Estimates from a network trained on simulations for known or invented materials.

ML-r2SCAN+U run on CoFeMnO₆ [C2] finished: CBM effective mass = 3.8 m_0
ML-r²SCAN run on PbLuAuS₃ [Cmcm] finished: CBM effective mass = 0.46 m_0
ML-r²SCAN run on Ra₄Al₂Cu₆O₁₃ [Fmmm] finished: CBM effective mass = 1.65 m_0
ML-r²SCAN run on WMoSe₂S₂ [P6̄m2] finished: CBM effective mass = 0.57 m_0
ML-r²SCAN run on Ra₂GdAsO₆ [Fm3̄m] finished: CBM effective mass = 0.42 m_0
ML-r²SCAN run on Ga₂SnO₄ [Ama2] finished: CBM effective mass = 1.07 m_0
ML-r²SCAN run on AlVAg5S5I3 [C2/c] finished: CBM effective mass = 5.8 m_0
ML-HSE06 with spin-orbit coupling where it matters, over all directions run on AgZnInTe₃ [I4̄2d], carriers: electrons finished: CBM effective mass = 0.095 m_0
ML-r2SCAN+U run on Ba₂CaNb₂Si₄O₁₄ [P1] finished: CBM effective mass = 6.8 m_0
ML-r2SCAN+rVV10 run on PS5Cl [P1] finished: CBM effective mass = 1.67 m_0
ML-r2SCAN+rVV10 run on NiTc₂O₈ [P1̄] finished: CBM effective mass = 6.1 m_0
ML-r²SCAN run on InNbO3 [Pbca] finished: CBM effective mass = 0.93 m_0
ML-r2SCAN+rVV10 run on Sr(AsF6)2 [P42/nmc] finished: CBM effective mass = 0.89 m_0
ML-r²SCAN run on K₃Mg₂F₇ [P1] finished: CBM effective mass = 0.57 m_0
ML-r²SCAN run on NaRaH₃ [Imma] finished: CBM effective mass = 0.49 m_0
ML-r2SCAN+rVV10 run on AgLaMgS₃ [Cmcm] finished: CBM effective mass = 0.83 m_0
ML-r2SCAN+rVV10 run on C₁₄H₂₆CdN₂O₁₂ [P1̄] finished: CBM effective mass = 8.7 m_0
ML-r2SCAN+U run on SrZnVF₆ [Immm] finished: CBM effective mass = 0.56 m_0
ML-r2SCAN+rVV10 run on C₆H₆AsBrO₃ [P2₁/c] finished: CBM effective mass = 4.2 m_0
ML-r2SCAN+rVV10 run on Ag2CuRhCl6 [P1] finished: CBM effective mass = 1.64 m_0
ML-r2SCAN+rVV10, without spin-orbit coupling, over all directions run on InAlSi₂S₆ [I4/mcm] finished: CBM effective mass = 0.82 m_0
ML-r²SCAN run on Ba3Al2O6 [I4/mmm] finished: CBM effective mass = 0.62 m_0
ML-r2SCAN+rVV10 run on K₂GdLaS₄ [P3̄m1] finished: CBM effective mass = 0.82 m_0
ML-HSE06 with spin-orbit coupling where it matters, over all directions run on Sn₃Ru₃Se₅S₅O₂ [P1̄], carriers: electrons finished: CBM effective mass = 0.43 m_0
ML-r²SCAN run on Pb₂HIO₆ [Pccn] finished: CBM effective mass = 0.89 m_0
ML-r²SCAN run on SrW4Se8 [F-43m] finished: CBM effective mass = 2.8 m_0
ML-r2SCAN+rVV10 run on CaHg₂Se₃ [Imm2] finished: CBM effective mass = 0.116 m_0
ML-r2SCAN+rVV10 run on RbMgF3 [Pm-3m] finished: CBM effective mass = 0.50 m_0
ML-r²SCAN run on Na₂BaTiO₄ [I4̄2m] finished: CBM effective mass = 0.62 m_0
ML-r²SCAN run on MgCdS₂ [P4̄m2] finished: CBM effective mass = 0.238 m_0
ML-r2SCAN+rVV10 run on Ba₄TeS₃ [P2/m] finished: CBM effective mass = 0.45 m_0
ML-r²SCAN run on SrCrReO6 [P312] finished: CBM effective mass = 2.70 m_0